compound & functional & remark & static dielectric constant \\
\hline
amorphous 56.7ZrO$_2$–36.4GeO$_2$–7B$_2$O$_3$ (mol%) & ML-r2SCAN meta-GGA & a learned potential made the glass & 14 \\